Estimates, from a fitted model

For each compound: ML-estimated band gap [eV]; ML-estimated bulk modulus B [GPa]; ML-estimated highest phonon frequency [meV]; ML-estimated high-frequency permittivity; ML-estimated thermal conductivity [W/(m K)]
RbEuBr3 2.96 18.0 19.2 2.8 0.83
Ba2Si0.6Ge0.4 0.57 24.6 25.2 17 0.53
Cs2Sb4Se4O19 3.99 35.7 111 3.3 2.23
KCdAs 0.43 31.3 22.9 9 2.52
Al0.12In1.88HgS4 1.89 70 45.7 7.0 1.42
CrS0.6Se1.4Ag 0.60 61 41.7 10 0.431
Al0.9In0.1N 4.96 193 98.6 4.3 18.9
SnS0.04Se0.96 0.87 33.2 24.9 17 1.33
cubic Cd0.8Co0.2O (Fm-3m) 2.01 153 52.5 5.3 4.59
BaY0.75Tb0.25CoCuO5 1.31 114 84.2 5.7 3.18
CoWSe1.2O2.8 1.61 66 94.9 6.5 2.81
LiErTe2S6 1.64 32.2 50.6 7.4 1.12
SrHf0.68Ti0.32O3 3.75 157 101 4.3 3.76
rhombohedral NaRhSe2 (R-3m) 0.95 60 29.0 10 2.72
K12Nd2Pt3Br30 1.86 13.1 29.4 3.2 0.500
TeS1.9O0.1 1.77 16.2 66.2 9 1.16
CuBiCl2O 1.72 51 68.3 6.2 0.79
SnC2Se2Al2 (C2/c) 1.73 45.6 141 7.5 3.82
ScN0.85C0.15 0.86 203 64.5 9 15.1
Ba0.92Sr0.08MgSbF 1.46 43.8 36.6 6.3 2.17
SiC0.9Sn0.1 2.19 193 110 7.1 71
Na4Ga4Si19 0.94 70 58.8 13 7.8
Fe2MoO6 1.72 175 105 6.7 6.2
GeCl1.98Br0.02 3.98 19.2 38.9 4.4 1.28